hexagonal CaFeOS [P63mc, no. 186]
functional: ML-HSE06
high-frequency dielectric constant ε_∞: 4.97

monoclinic Ba6TeS5 [C2/m, no. 12]
functional: ML-r²SCAN and r²SCAN+rVV10
high-frequency dielectric constant ε_∞: 4.61

SrMg2P2 [P-3m1]
functional: ML-r2SCAN
clamped-ion permittivity ε_∞ computed with the r2SCAN functional: 6.84

HfW2O8 [P-31c]
functional: ML-HSE06
high-frequency dielectric constant ε_∞: 3.28

tetragonal Y2GeMoO8 [I-4, no. 82]
functional: ML-r2SCAN
high-frequency dielectric constant ε_∞: 4.40

monoclinic KSmCuO3 (potassium samarium copper oxide) [C2/m, no. 12]
functional: ML-HSE06
high-frequency dielectric constant ε_∞: 3.99

NaVO3 [R-3c]
functional: ML-r²SCANh
high-frequency dielectric constant ε_∞: 4.19

orthorhombic LiSi3SbTe6As2S2 [Cmm2, no. 35]
functional: ML-r2SCAN
clamped-ion permittivity ε_∞ computed with the r2SCAN functional: 10.2

triclinic (NH4)2Fr3Al4TaF22 [P1, no. 1]
functional: ML-r2SCAN
clamped-ion permittivity ε_∞ computed with the r2SCAN functional: 2.02

monoclinic Pb2V5O12 (lead vanadium oxide) [P2/c, no. 13]
functional: ML-r²SCAN+U and HSE06
high-frequency dielectric constant ε_∞: 4.81

tetragonal Hf3Th2Ta5Ga5O30 [P42nm, no. 102]
functional: ML-r2SCAN
high-frequency dielectric constant ε_∞: 4.68

BaSr2Be9S8O4 [P-1]
functional: ML-r²SCAN and r²SCAN+rVV10
high-frequency dielectric constant ε_∞: 4.13

LiCrSi2O6 pyroxene [P21/c, no. 14]
functional: ML-HSE06
high-frequency dielectric constant ε_∞: 3.10

rhombohedral Tc2O5F4 [R3m, no. 160]
functional: ML-HSE06
high-frequency dielectric constant ε_∞: 2.98

NaBeGa3O6 [Pna21]
functional: ML-r2SCAN
clamped-ion permittivity ε_∞ computed with the r2SCAN functional: 3.06

Mg4Sb2O9 [P-3c1]
functional: ML-r2SCAN
clamped-ion permittivity ε_∞ computed with the r2SCAN functional: 3.38

trigonal Ca2Al2Ge2Te [P3m1, no. 156]
functional: ML-r²SCAN and r²SCAN+rVV10
high-frequency dielectric constant ε_∞: 12.2

rhombohedral Zr15WO9N16 [R3, no. 146]
functional: ML-r2SCAN
high-frequency dielectric constant ε_∞: 7.46

tetragonal SrMn2P2 (strontium manganese phosphide) [I4/mmm, no. 139]
functional: ML-r2SCAN
high-frequency dielectric constant ε_∞: 11.4

monoclinic Sr2InTaS6 (strontium indium tantalum sulfide) [P21/c, no. 14]
functional: ML-PBEsol
high-frequency dielectric constant ε_∞: 10.1

tetragonal Na2BaP4O12 [P4/nbm, no. 125]
functional: ML-HSE06
high-frequency dielectric constant ε_∞: 2.44

LaGaInN3 [Cc]
functional: ML-r2SCAN
high-frequency dielectric constant ε_∞: 6.92

Sr3PbO4 [Pm-3m]
functional: ML-HSE06, on the structure from r²SCAN
high-frequency dielectric constant ε_∞: 4.83

tetragonal ordered Sr0.5Ca0.5Te2 [P4/nbm, no. 125]
functional: ML-HSE06
high-frequency dielectric constant ε_∞: 8.4

Li2MgPd3O8 [R-3m]
functional: ML-HSE06
high-frequency dielectric constant ε_∞: 5.26

triclinic NiCo3F8 (nickel cobalt fluoride) [P1, no. 1]
functional: ML-r²SCAN and HSE06
high-frequency dielectric constant ε_∞: 2.37

Li4Zn(PO4)2 [P21/c]
functional: ML-r2SCAN
high-frequency dielectric constant ε_∞: 2.50

ReSi4As3PRu3 [R3m]
functional: ML-HSE06+D3
high-frequency dielectric constant ε_∞: 16.8

tapiolite FeTa2O6
functional: ML-HSE06
high-frequency dielectric constant ε_∞: 4.89

triclinic Ge2As2PdSeS8 [P-1, no. 2]
functional: ML-HSE06
high-frequency dielectric constant ε_∞: 5.66

monoclinic NaTaWN4 (sodium tantalum tungsten nitride) [Cc, no. 9]
functional: ML-r2SCAN
high-frequency dielectric constant ε_∞: 6.88

monoclinic MgZn2Se3 (magnesium zinc selenide) [Cc, no. 9]
functional: ML-r2SCAN
clamped-ion permittivity ε_∞ computed with the r2SCAN functional: 5.54